Rough figures, taken from calculations and perturbed at random.

Evaluating the ΔSBH for electrons for sample 2 of the Si/amorphous Co0.50Si0.50 junction with Si replaced by P at site 1 of the film (neighbour shell of 1 Co and 4 Si) with approximate HSE06 (Ansatz, unrelaxed, k points: 2) gives -0.29 eV.
With exchange and correlation described by approximate r2SCAN (VASP, relaxed), the ΔSBH for electrons for S in a void of the film (site 1, with 6 Si as neighbours) at a contact of amorphous Ti0.50Si0.50 on Si, wide sample 9 is 0.05 eV.
The approximate HSE06 with spin–orbit coupling result for the ΔSBH for electrons of a-Ti0.33Si0.67/Si (contact sample 1, dopant: P_Si, plane 4, site 1, NN: 4 Si) is -0.89 eV.
Using approximate r2SCAN (Ansatz, unrelaxed, spin orbit: False), we find that the ΔSBH for electrons for Sb for Si in plane 1 (site 1, with 3 Ti and 3 Si as neighbours) at a contact of amorphous Ti0.50Si0.50 on Si, sample 11 is about -0.04 eV.
